Estimated by a model fitted to DFT

Hf(0001) on Ti-ended Ti3SiC2(0001) (312 MAX structure) by ML-r2SCAN+rVV10 (remark: this method has passed no lab check, and failed one on pairs that react) -> interfacial work of separation 4.1 J/m²
Im-3m Na(100) on a Pm-3m RuAl(100) substrate by ML-r2SCAN+rVV10 -> interfacial work of separation 1.8 J/m²
Ta-terminated CuAl2-type Ta2B(001) covered by La(111) by ML-r2SCAN+rVV10 (remark: this method has passed no lab check, and failed one on pairs that react) -> interfacial work of separation 2.8 J/m²
P4/nmm TmOI(001) on Fd-3m ZnGa2O4(100) by ML-r2SCAN+rVV10 -> interfacial work of separation 0.3 J/m²
I4_1md NbAs(101) on a P4/nmm LaOF(101) substrate by ML-r2SCAN+rVV10 (remark: this method failed a lab check: work of separation) -> interfacial work of separation 1 J/m²
P4/mmm Ba2Nb5O9(001) on I-42d MgGeAs2(110) by ML-r2SCAN+rVV10 (remark: this method failed a lab check: work of separation) -> interfacial work of separation 1.1 J/m²
P4_2/mnm V8N(100) on a P4/mmm PdHg(111) substrate by ML-r2SCAN+rVV10 -> interfacial work of separation 3.7 J/m²
Pm-3m HoRh(100) on a F-43m YPtSb(100) substrate by ML-r2SCAN+rVV10 (remark: this method failed a lab check: work of separation) -> interfacial work of separation 3 J/m²
I4/mmm HfH2(101) on a C2/c Ba2ZnO3(010) substrate by ML-r2SCAN+rVV10 (remark: this method failed a lab check: work of separation) -> interfacial work of separation 0.4 J/m²
Pm-3m NbRh3(111) on a Fm-3m SrF2(111) substrate by ML-r2SCAN+rVV10 (remark: this method failed a lab check: work of separation) -> interfacial work of separation 0.7 J/m²
Pm-3n Mo3Ge(111) on Fm-3m Cu(111) by ML-r2SCAN+rVV10 -> interfacial work of separation 3.5 J/m²
Pm-3m BaSnO3(100) on a P-42_1m BaS3(100) substrate by ML-r2SCAN+rVV10 -> interfacial work of separation 1.1 J/m²
rhombohedral trifluoride-type AlF3(10−10) covered by NiAl(110) by ML-r2SCAN+rVV10 (remark: this method failed a lab check: a work of adhesion's change between two substrates) -> interfacial work of separation 0.3 J/m²
Fm-3m YP(100) on a Pm-3m TmAu(100) substrate by ML-r2SCAN+rVV10 -> interfacial work of separation 1.8 J/m²
Pm-3n Nb3Sn(100) on Pbcn V2C(110) by ML-r2SCAN+rVV10 -> interfacial work of separation 4.3 J/m²
Fm-3m Cu(111) on a Pm-3n Nb3Sn(110) substrate by ML-r2SCAN+rVV10 -> interfacial work of separation 3.6 J/m²